Task: estimate the ML-HSE06 result for the (110) surface of Ge10Se3 in Im-3 (from the bulk band edges).
Answer: electron affinity 4.06 eV

Task: estimate the ML-r2SCAN result for the (10-11) surface of YTe2I3O14 in R-3 (from the bulk band edges).
Answer: electron affinity 4.08 eV

Q: What does ML-r2SCAN+U give for the (0001) surface of MnWO3 in R-3 (from the bulk band edges)?
A: The electron affinity is 2.66 eV.

Q: What does ML-r2SCAN+rVV10 give for the (100) face of BiB2AlS6 in P2_1/m, no. 11 (from the bulk band edges)?
A: The electron affinity is 4.03 eV.